Within ML-r2SCAN with hybrid band edges, after melting in r2SCAN, a silicon channel with an a-Ge₀.₆Ga₀.₄O₁.₈ dielectric (remark: this method failed a lab check) is found to have an electron barrier of 0.04 eV.

F on O's site in YGaTiO5 (Pbam) was studied in ML-hybrid DFT (HSE06) (remark: further charges may be stable), where its transition level above valence band (+1/0) equals 4.10 eV.

Within an ML model of the study of adsorption in HSE06+D4 (starting from r2SCAN's structures), the (0 1 0) surface plane of Ca₂NpVO₆ (calcium neptunium vanadium oxide) (P2₁/c) is found to have an adsorption energy of H by HSE06+D4 of -0.71 eV.

Within ML-DFT (r2SCAN), Ca12Al3Ga2Fe6Ag4 (P4/mmm) is found to have a formation energy of -0.11 eV/atom.

La₃O₃(OH)Se (R-3m) was studied in ML-hybrid DFT (HSE06), where its estimated band gap equals 3.46 eV.

Within ML-DFT (r2SCAN), the (010) surface of Hf3ZnN (Cmcm) is found to have a surface energy of 2.09 J/m2.

Within ML-DFT (r2SCAN), CaHgTi₂O₆ (calcium mercury titanium oxide) (Cmcm) is found to have a hole mass of 1.85 m_e.

Within ML-hybrid DFT (HSE06), Cs₂Ag₂SnTe₄ (cesium silver tin telluride) (C222) is found to have an electronic permittivity of 6.39.

La₃Au on an a-ZrO₂ substrate was studied in ML-DFT (r2SCAN) (remark: a learned potential made the glass; this method failed a lab check), where its effective work function equals 3.57 eV.

Within ML-r2SCAN+rVV10 with HSE06 band edges, the chromium germanium telluride (0001)/KAgO(110) heterojunction is found to have a valence offset (film less substrate) of 0.22 eV.

a titanium diantimonide contact on gallium phosphide (110) was studied in ML-DFT (r2SCAN), where its interface energy equals 0.94 J/m².

amorphous Sr48Si38Ta14 oxide was studied in an ML model of a learned potential, where its density equals 4.36 g/cm³.

Within ML-DFT (r2SCAN), MgSc2S4 (Imma) is found to have a formation energy of -2.03 eV/atom.

SrCaSc2O5 (Cmcm) was studied in ML-DFT (r2SCAN), where its hole mass equals 1.95 m_e.

Within ML-HSE06 with spin–orbit coupling, the junction between In₀.₃₇₅Ga₀.₆₂₅Sb and Al₀.₁₂₅Ga₀.₈₇₅As₀.₇₅P₀.₂₅, strained to InP (110) (remark: this method failed a lab check) is found to have a hole barrier from the first layer into the second of 1.02 eV.

Cu₂Co₃S₄ (copper cobalt sulfide) (Cmmm) was studied in ML-r2SCAN+rVV10, where its bulk modulus equals 83 GPa.

Cs3Rb3NbCrO16 (I-42m) was studied in ML-hybrid DFT (HSE06), where its electronic permittivity equals 2.55.

Within ML-DFT (r2SCAN), a dilute Ni impurity in gold (I4/mmm) is found to have a heat of solution from its element of 0.56 eV.

Within ML-r2SCAN+rVV10, amorphous Hf53Zr26La11Pd10 oxide (remark: a learned potential made the glass) is found to have a formation energy of -3.52 eV/atom.

Within ML-r2SCAN+rVV10, amorphous Ge₂₆Si₂₅Se₁₄S₃₅ (remark: a learned potential made the glass) is found to have a Young's modulus of 27.8 GPa.

A neutral V(Ru) center in Ru-Ni compound Ru₅Ni₇ (Cmmm) (Ru-rich limit) was studied in ML-DFT (r2SCAN), where its formation energy equals 1.47 eV.

Within ML-DFT (r2SCAN), Sr₂Ge₃O₈ (C2/m) (temperature: 300) is found to have a mean lattice thermal conductivity with one isotope of each element at 300 K by the Boltzmann equation in r2SCAN of 5.1 W/(m K).

Within ML-DFT (r2SCAN), the (010) surface of LuNbO4 (C2/c) is found to have a surface energy of 0.77 J/m2.

amorphous (WO₃)₀.₉₁₃(Ta₂O₅)₀.₀₈₇ was studied in ML-r2SCAN with HSE06's shift (remark: a learned potential made the glass; this method failed a lab check), where its estimated Tauc gap equals 3.96 eV.

Within ML-DFT (r2SCAN), the Sr-Rh-Pb compound SrRhPb (C2/m) is found to have a plasma frequency of 2.99 eV.

Within ML-DFT (r2SCAN), Zn4GaAl5S12 (P1) is found to have an electron effective mass of 0.92 m_e.

Ti₂Nb₂Ge₃Mo₂C₃ (R-3m) was studied in ML-DFT (r2SCAN), where its bulk modulus equals 200 GPa.

Within ML-r2SCAN+rVV10, Ba₂ZnAs₂(110)/silica(001) [P4₁2₁2] (remark: this method failed a lab check) is found to have a work of separation of 1.82 J/m².

Within ML-r2SCAN+rVV10 with HSE06 band edges, Pa-3 CuS2(110) on R-3m LaCuO2(01-12) (remark: this method failed a lab check) is found to have an electron barrier of 2.73 eV.

NdSn₂Bi₃Se₂O₈ (Pbcm) was studied in ML-DFT (r2SCAN), where its bulk modulus equals 90 GPa.

Within ML-r2SCAN and r2SCAN+rVV10, Dy(HSeO3)(SeO3) (Cmc21) is found to have a static dielectric constant of 7.6.

Within ML-DFT (r2SCAN), crystalline ZrAlN2 on amorphous HfO2 (remark: a learned potential made the glass) is found to have a unrelaxed work of separation of 2.99 J/m².